Neural-network predictions for known or invented materials:

Compound, Space group, Theory, Absorptive part ε_2 of the interband dielectric function averaged from 800 to 2500 nm
Ce₂ZnAs₄, No. 35, ML-r²SCAN+rVV10, 20